Machine-learning estimates, not calculations

We ran ML-DFT-HSE06 on a W-for-Hf substitution neighboring interstitial Na in baddeleyite-type HfO₂ (remark: shallow levels aren't counted) and found that its (1+/2+) double donor level above the valence band is 3.27 eV.

We ran estimated DFT-HSE06 on a Ca-for-Ga substitution neighboring an I-for-O substitution in monoclinic Ga₂O₃ (remark: shallow levels aren't counted) and found that its (2+/4+) transition level above the valence band is 0.74 eV.

When an O-for-P substitution neighboring interstitial F in GaP is calculated with estimated DFT-HSE06, the association energy (energy cost of separating the pair) for O(P)[1-] + Fᵢ[1-] → (O(P)-Fᵢ)[2-] is 0.43 eV.

We ran surrogate DFT-HSE06 on interstitial H neighboring interstitial Ni in ZnO (remark: shallow levels aren't counted) and found that its (2+/3+) triple donor level above the valence band is 0.4 eV.

When K on Zr's site next to interstitial Zr in monoclinic ZrO2 (space group P21/c) is calculated with ML-predicted DFT-HSE06, the association energy (energy cost of separating the pair) for K(Zr)[3-] + Zrᵢ[0] → (K(Zr)-Zrᵢ)[3-] is 0.71 eV.

We ran estimated DFT-HSE06 on a substitutional C dopant neighboring a substitutional O dopant in Si and found that its association energy (energy cost of separating the pair) for C(Si)[0] + O(Si)[1+] → (C(Si)-O(Si))[1+] is 0.99 eV.

When an Al-for-Hf substitution neighboring a Ta-for-Zr substitution in ordered Hf₀.₅Zr₀.₅O₂ (space group Pc) (ordered arrangement of the alloy atoms) is calculated with ML-DFT-HSE06 (remark: shallow levels aren't counted), the (1+/2+) double donor level above the valence band is 0.4 eV.

When Mg on C's site next to interstitial O in 4H-SiC (space group P63mc) is calculated with surrogate DFT-HSE06, the association energy (energy cost of separating the pair) for Mg(C)[2+] + Oᵢ[0] → (Mg(C)-Oᵢ)[2+] is 2.32 eV.

We ran surrogate DFT-r2SCAN on diffusion of As-site F via As vacancies in AlAs (1+ charge state) and found that its migration barrier is 2.88 eV.

When a B-for-Al substitution neighboring a Sn-for-Al substitution in AlN is calculated with estimated DFT-HSE06, the association energy (energy cost of separating the pair) for B(Al)[0] + Sn(Al)[1-] → (B(Al)-Sn(Al))[1-] is 0.72 eV.

When a Se-for-O substitution neighboring interstitial N in alpha-Al₂O₃ (space group R3̄c) is calculated with ML-predicted DFT-HSE06, the association energy (energy cost of separating the pair) for Se(O)[0] + Nᵢ[1+] → (Se(O)-Nᵢ)[1+] is 0.71 eV.

We ran estimated DFT-HSE06 on a Si-for-In substitution neighboring a W-for-In substitution in InP (remark: shallow levels aren't counted) and found that its (3+/4+) transition level below the conduction band is 1.31 eV.

When F migration by the vacancy mechanism in TiO2 (space group P42/mnm) (rutile, on O's site, paired with a vacancy of O, charge +1) is calculated with surrogate DFT-r2SCAN, the migration barrier is 1.84 eV.

When a nitrogen divacancy in GaN is calculated with ML-DFT-HSE06, the association energy (energy cost of separating the pair) for neutral defects is 1.07 eV.

When a substitutional Ca dopant neighboring a substitutional Sn dopant in Ge is calculated with estimated DFT-HSE06 (remark: shallow levels aren't counted), the (2-/0) transition level above the valence band is 0.46 eV.

When Na on In's site next to Te on O's site in bixbyite In2O3 (space group Ia-3) is calculated with ML-predicted DFT-HSE06, the association energy (energy cost of separating the pair) for Fermi level in the middle of the gap is 3.61 eV.

When Hf on Zr's site next to Zn on Zr's site in ZrSiO4 (space group I41/amd) is calculated with ML-predicted DFT-HSE06 (remark: shallow levels aren't counted), the (0/1+) donor level above the valence band is 0.34 eV.

When a Mg-for-Si substitution neighboring a Sc-for-Si substitution in beta-Si₃N₄ is calculated with ML-DFT-HSE06 (remark: shallow levels aren't counted), the (3-/2-) triple acceptor level above the valence band is 2.44 eV.

When As on Zn's site next to Li on Zn's site in InGaZnO4 (space group P2/m) (an ordered alloy) is calculated with estimated DFT-HSE06 (remark: shallow levels aren't counted), the (1+/2+) double donor level above the valence band is 2.09 eV.

We ran surrogate DFT-HSE06 on a Cl-for-S substitution neighboring interstitial Cr in tungstenite (WS₂) (space group P6₃/mmc) (remark: shallow levels aren't counted) and found that its (1+/2+) double donor level above the valence band is 0.35 eV.

When diffusion of Ca-site Ge via Ca vacancies in fluorite-type CaF₂ (neutral charge state) is calculated with estimated DFT-HSE06, the migration barrier is 2 eV.

We ran estimated DFT-HSE06 on Hf migration by the interstitial mechanism in LaAlO3 (space group R-3c) (rhombohedral, charge +2) and found that its migration barrier is 1.76 eV.

When a Mg-for-Si substitution neighboring a missing Si atom in α-quartz SiO₂ is calculated with ML-estimated DFT-HSE06, the association energy (energy cost of separating the pair) for neutral defects is 3.58 eV.

When interstitial C (Cᵢ) diffusion in GaAs (1- charge state) is calculated with surrogate DFT-HSE06, the migration barrier is 0.96 eV.